Estimates, from a fitted model

Columns: ML-estimated volume per atom [Å³ per atom]; ML-estimated formation enthalpy [eV/atom]
CuFe₆Sr₇F₃₄ = 13.63, -3.26
Tl₂Zr₄O₉ = 15.03, -3.11
Li₁.₈N₀.₂CaGe = 19.36, -0.55
C₄H₂CrO₄V = 12.54, -1.00
CuIF₁₀ = 14.27, -1.48
Ba₀.₀₂Ca₀.₉₈ZnPF = 16.95, -2.06
Li₂SiSe₄ = 22.8, -0.88
TlP = 26.1, 0.00
Au₂Rb = 24.9, -0.28
Tl₅AgTi₆S₂₇ = 22.6, -0.78
Ta₂MnSr₃O₉ = 13.17, -3.18
SrPtO3 = 12.44, -1.77
H12PtC4Se2Cl2O2 = 11.99, -0.36
Co₆Si₆N₁₁ = 9.90, -0.64
GaH₅Zr₅I₃P = 17.80, -0.89
AgV₂KO₄F₄ = 13.75, -2.40